Estimated by a model fitted to DFT

compound & method & remark & work of separation W$_{sep}$ [J/m2] \\
\hline
cubic C(100)/C-type Lu$_2$Si$_2$O$_7$(110) junction & ML-r2SCAN+rVV10 & - & 1.19 \\
Ba(110) in contact with molybdenum disilicide-type MoSi$_2$(001) & ML-r2SCAN+rVV10 & this method has passed no lab check, and failed one on pairs that react & 2.17 \\
cubic Yb(111)/cubic MgPd(100) junction & ML-r2SCAN+rVV10 & - & 3.17 \\
D019 Ti$_3$Al(10$\bar{1}$0)/tetragonal Nb$_5$Te$_4$(110) junction & ML-r2SCAN+rVV10 & - & 2.45 \\
Cmcm TiSi2(010) on P4/mmm MnPd(001) & ML-r2SCAN+rVV10 & - & 3.41 \\
hexagonal PtSb(10$\bar{1}$1)/body-centered cubic Li(110) junction & ML-r2SCAN+rVV10 & - & 2.38 \\
trigonal Ni$_2$In$_3$(01$\bar{1}$1)/tetragonal NbRu(101) junction & ML-r2SCAN+rVV10 & - & 3.04 \\
Fm-3m VN(100) on I4/mmm TiAl3(112) & ML-r2SCAN+rVV10 & - & 1.92 \\
Pmmn CuTe(001) on Pm-3m LaPd3(111) & ML-r2SCAN+rVV10 & - & 1.22 \\
Im-3m Cs(111) on P63mc CdS(0001)A & ML-r2SCAN+rVV10 & this method failed a lab check: work of separation & 1.08 \\
P63/mmc V2AlC(10-10) on Fm-3m CsF(100) & ML-r2SCAN+rVV10 & this method failed a lab check: work of separation & 0.39 \\
tetragonal W$_2$B(001)/marcasite-type OsSb$_2$(010) junction & ML-r2SCAN+rVV10 & this method failed a lab check: work of separation & 3.45 \\
Ce(001) on Co-ended CoSi(111) (FeSi structure) & ML-r2SCAN+rVV10 & this method has passed no lab check, and failed one on pairs that react & 3.54 \\
R-3m Y2C(10-14) on Fm-3m ThSe(100) & ML-r2SCAN+rVV10 & - & 1.08 \\
orthorhombic Cu$_3$Sn(001)/B1 MgO(100) junction & ML-r2SCAN+rVV10 & this method failed a lab check: work of separation & 0.51 \\
cubic YH$_2$(111)/rhombohedral Y$_6$WO$_{12}$(11$\bar{2}$0) junction & ML-r2SCAN+rVV10 & this method failed a lab check: work of separation & 0.83 \\
face-centered cubic Ac(100)/AlB2-type ThNi$_2$(10$\bar{1}$1) junction & ML-r2SCAN+rVV10 & - & 2.13 \\
P-3m1 HfTe2(0001) on Pm-3m AuZn(111) & ML-r2SCAN+rVV10 & - & 0.71 \\
orthorhombic HfSi$_2$(010)/tetragonal Ba$_2$CaWO$_6$(110) junction & ML-r2SCAN+rVV10 & this method failed a lab check: work of separation & 1.84 \\
cubic GeTe(100)/monoclinic Ag$_2$SiS$_3$(001) junction & ML-r2SCAN+rVV10 & - & 0.37 \\
hexagonal Mg(0001)/tetragonal W$_2$B(101) junction & ML-r2SCAN+rVV10 & - & 2.83 \\
cubic BaMoO$_3$(100)/tetragonal Ga$_2$AsP(112) [zincblende (110)] junction & ML-r2SCAN+rVV10 & this method failed a lab check: work of separation & 0.88 \\
P63/mmc Na3P(10-10) on Cmcm Ca3VN3(010) & ML-r2SCAN+rVV10 & - & 0.83 \\
Im-3m Fe(100) on Fm-3m NaF(100) & ML-r2SCAN+rVV10 & this method failed a lab check: work of separation & 0.23 \\